Estimates for ideal, clean interfaces

ML-estimated r2SCAN+rVV10 gives a hexagonal PtSn(10-11)/fcc Pb(111) junction an ideal work of separation of 1.91 J m-2. ML-estimated r2SCAN+rVV10 gives an orthorhombic CaAg(111)/hexagonal Al5C3N(0001) junction (remark: this method failed a lab check: work of separation) an ideal work of separation of 0.89 J m-2. ML-estimated r2SCAN+rVV10 gives a L12 ScRh3(100)/antifluorite K2Te(110) junction (remark: this method failed a lab check: work of separation) an ideal work of separation of 1.3 J m-2. ML-estimated r2SCAN+rVV10 gives a tetragonal NbAs(001)/orthorhombic K2Se3(010) junction (remark: this method failed a lab check: work of separation) an ideal work of separation of 3.02 J m-2. ML-estimated r2SCAN+rVV10 predicts that a cubic TaN(100)/rhombohedral Ni3S2(10-11) junction has an ideal work of separation of 1.88 J m-2. ML-estimated r2SCAN+rVV10 gives a TiO2(100) [P4_2/mnm]/rhombohedral ZnPtF6(12-32) junction an ideal work of separation of 0.64 J m-2. ML-estimated r2SCAN+rVV10 gives a bcc Li(100)/tetragonal Ba3SiO5(001) junction (remark: this method failed a lab check: work of separation) an ideal work of separation of 0.87 J m-2. ML-estimated r2SCAN+rVV10 predicts that a tetragonal Co2B(110)/orthorhombic PdGe(101) junction has an ideal work of separation of 4.15 J m-2.